{"compound": "CsTaS6", "space_group": "Cc, No. 9", "method": "ML-r2SCAN + spin-orbit coupling", "SOC-induced conduction-band spin splitting [meV]": 27.3}
{"compound": "CsRb4NaMg2O5", "space_group": "C2/m", "method": "ML-r2SCAN + spin-orbit coupling", "SOC-induced conduction-band spin splitting [meV]": 0.0}